These calculated values have been blurred a little, so none is exact

monoclinic HfO2 in P21/c, Nb on Hf's site next to Sc on Hf's site; approximate HSE06; E_bind for (Nb_Hf–Sc_Hf)⁻¹ formed from Nb_Hf⁰ + Sc_Hf⁻¹ (> 0 is attractive): -0.39 eV